Machine-learning estimates for known or invented materials.

formula & space group & case & method & IP [eV] \\
\hline
SrTa2As2O11 (10-14) & R-3m, #166 & from the bulk band edges & ML-HSE06 & 8.88 \\